{"compound": "orthorhombic CaInP₈", "space_group": "P2₁2₁2₁", "method": "ML-r²SCAN", "mean lattice thermal conductivity with one isotope of each element at 300 K by the Boltzmann equation in r2SCAN [W/(m K)]": 1.07}
{"compound": "tetragonal RbAgTe", "space_group": "P4/nmm", "method": "ML-r2SCAN+rVV10", "mean lattice thermal conductivity with one isotope of each element at 300 K by the Boltzmann equation in r2SCAN [W/(m K)]": 0.55}
{"compound": "orthorhombic Sr₃GaP₃", "space_group": "Cmce", "system": "at T = 300 K", "method": "ML-r2SCAN+rVV10", "isotopically pure lattice thermal conductivity [W/(m K)]": 2.54}
{"compound": "CdCu4Pd3Se2O6", "space_group": "I4122", "system": "at 300 K", "method": "ML-r2SCAN+U", "isotopically pure lattice thermal conductivity [W/(m K)]": 8.4}
{"compound": "monoclinic Ge₂CdSiTe₂S₂", "space_group": "C2", "method": "ML-r²SCAN", "mean lattice thermal conductivity with one isotope of each element at 300 K by the Boltzmann equation in r2SCAN [W/(m K)]": 1.56}
{"compound": "triclinic In₂Co₃O₆N", "space_group": "P1", "system": "temperature: 300", "method": "ML-r²SCAN", "mean lattice thermal conductivity with one isotope of each element at 300 K by the Boltzmann equation in r2SCAN [W/(m K)]": 11.7}
{"compound": "SbGa3Se4", "space_group": "Pnma", "system": "temperature: 300", "method": "ML-r2SCAN+rVV10", "mean lattice thermal conductivity with one isotope of each element at 300 K by the Boltzmann equation in r2SCAN [W/(m K)]": 4.2}
{"compound": "Fe2GeO4", "space_group": "I41/a", "system": "at 300 K", "method": "ML-r2SCAN+U", "isotopically pure lattice thermal conductivity [W/(m K)]": 14.7}
{"compound": "trigonal CuBeAlO₃", "space_group": "P3m1", "system": "temperature: 300", "method": "ML-r²SCAN", "mean lattice thermal conductivity with one isotope of each element at 300 K by the Boltzmann equation in r2SCAN [W/(m K)]": 61}
{"compound": "trigonal Mg₂Ni₂Al₂Se₉", "space_group": "P3̄c1", "system": "temperature: 300", "method": "ML-r²SCAN", "mean lattice thermal conductivity with one isotope of each element at 300 K by the Boltzmann equation in r2SCAN [W/(m K)]": 4.3}
{"compound": "YBiGaAlO6", "space_group": "P21", "system": "at 300 K", "method": "ML-r²SCAN", "isotopically pure lattice thermal conductivity [W/(m K)]": 3.8}
{"compound": "monoclinic Ba₂Ge₃O₈", "space_group": "P2₁", "system": "at T = 300 K", "method": "ML-r²SCAN", "isotopically pure lattice thermal conductivity [W/(m K)]": 1.11}